Compound & Space group & System & Theory & Surface energy [J/m²] \\
\hline
MgPt$_5$Al & P4/mmm, no. 123 & (111) slab & ML-r2SCAN meta-GGA & 1.77 \\
LaPt & Cmcm, no. 63 & (101) slab & ML-r2SCAN meta-GGA & 0.93 \\
Ca$_3$Pd$_9$GeB$_2$ & P$\bar{3}$m1, no. 164 & (0001) slab & ML-r2SCAN meta-GGA & 1.17 \\
Cs2Ag2ZrSe4 & C222 & (010) surface & ML-r2SCAN+rVV10 & 0.36 \\
NiRhBe$_2$ & Fm$\bar{3}$m, no. 225 & (210) slab & ML-r2SCAN meta-GGA & 2.78 \\
Sc3Au2Ga3 & Cmcm & (041) surface & ML-r2SCAN meta-GGA & 1.26 \\
Cd$_2$Ti$_2$SbP$_3$ & C2, no. 5 & (110) slab & ML-r2SCAN meta-GGA & 0.75 \\
WFeCo$_2$ & P4/mmm, no. 123 & (111) slab & ML-r2SCAN meta-GGA & 2.70 \\
Zr$_3$SN & C2/m, no. 12 & (131) slab & ML-r2SCAN meta-GGA & 1.27 \\
LaCo$_2$SnN & Cmcm, no. 63 & (131) slab & ML-r2SCAN meta-GGA & 1.10 \\
Ti2Ga3 & P4/m & (111) surface & ML-r2SCAN meta-GGA & 1.60 \\
La$_2$IrP & Cmcm, no. 63 & (010) slab & ML-r2SCAN meta-GGA & 0.70 \\